| Compound | Symmetry | Method | Maximum Drude plasma frequency [eV] |
|---|---|---|---|
| Ir3Ba8 | C2/m | ML-r2SCAN | 2.10 |
| Sr2NiMn3Si4 | P-4m2 | ML-r2SCAN | 2.80 |
| IrNiGe2 | Pmc21 | ML-r2SCAN | 4.47 |
| La8Zn2Ga | C2/m | ML-r2SCAN | 2.63 |
| TiNiRhAu | Pmmm | ML-r2SCAN | 2.84 |
| CoMo2Pd | R-3m | ML-r2SCAN | 5.40 |
| La3ScAl2Zn2Au | P-3m1 | ML-r2SCAN | 2.65 |
| Ba3RhAs3 | Cmme | ML-r2SCAN | 2.76 |
| Ca2FCu3Ge4 | P-4m2 | ML-r2SCAN | 6.30 |
| Sc5Si2Te | I4/mcm | ML-r2SCAN | 2.09 |
| TiGeSb | P4/nmm | ML-r2SCAN | 4.80 |
| Zr2Ni2NPtAl2 | P-4m2 | ML-r2SCAN | 4.33 |